R-3m Y2C(10-14) on F-43m AlSb(110) was studied in ML-r2SCAN+rVV10 with HSE06 band edges (remark: this method failed a lab check), where its electron barrier equals 0.8 eV.
MgMnSiO5 (P-1) was studied in ML-HSE06, on the structure from r2SCAN+U, where its electronic permittivity equals 4.3.
A (100)-oriented surface of NaCl-type tungsten mononitride was studied in ML-r²SCAN, where its adsorption energy of S by r2SCAN equals -1.8 eV.
Sr2GdTaO6 (I4/m) was studied in ML-r²SCAN, where its electron effective mass equals 0.8 m_e.
Cl₅₀Cs₁₄Hf₇MnPb₃ (P3̄) was studied in ML-r2SCAN+rVV10, where its hole mass equals 18 m_e.
BrDyO (R3̄m) was studied in ML-HSE06, where its electronic permittivity equals 3.7.
Ti2WHg (P4/mmm) was studied in ML-r²SCAN, where its formation energy equals -0.1 eV/atom.
Within ML-r2SCAN+rVV10, amorphous HfBNaGeOx (Hf:B:Na:Ge = 43:31:17:9) (remark: a learned potential made the glass) is found to have a density of 5.9 g/cm³.
Pt(001) on LiGaO2(100) (β-NaFeO2 structure) was studied in ML-r2SCAN+rVV10 with HSE06 band edges, where its electron barrier equals 2.2 eV.
Within ML-r2SCAN+rVV10, thallium indium iodide (TlIn₃I₇) (Cc) is found to have a hole mass of 4 m_e.
AuCs₁₆Cu₃P₆ (C2) was studied in ML-r²SCAN, where its hole mass equals 4 m_e.
Within ML-r2SCAN+rVV10, calcium zirconium tin nitride (Ca₂ZrSnN₄) (R3̄m) is found to have an estimated band gap of 1.7 eV.